Properties predicted by machine learning for real and hypothetical materials:

dimagnesium silicate (Mg2SiO4) (space group Imma), Vac_Mg, at the chemical potential limit most favorable to the defect by ML-r²SCAN with HSE06 band edges (remark: further charges may be stable) => defect formation energy E^f for a mid-gap Fermi level 0.8 eV
LaAlF6 (space group R-3), (01-12) surface, from the bulk band edges by ML-r2SCAN meta-GGA => ionization potential 10.0 eV
Pt3Ba on amorphous HfO2 with 2 O/nm² between them by ML-r2SCAN meta-GGA (remark: a learned potential made the glass) => unrelaxed work of adhesion 2.2 J m-2
PbY15Se8S16 (space group Pm) by ML-HSEsol => estimated energy gap 0.9 eV
NaBiSe2 (space group R-3m), temp. 300 K by ML-r²SCAN+rVV10 => isotopically pure κph 1.7 W/mK
Ca2ZnO3(10-11) slab (space group P-3m1), from the bulk band edges by ML-r2SCAN meta-GGA => ionization potential 4.5 eV
cubic Al(110)/cubic Sc2O3(110) interface by ML-r²SCAN+rVV10 with HSE06 band edges (remark: this method failed a lab check) => electron barrier height 1.2 eV
Ti2AuC(11-20) slab (space group R-3m) by ML-r2SCAN meta-GGA => vacuum work function 3.5 eV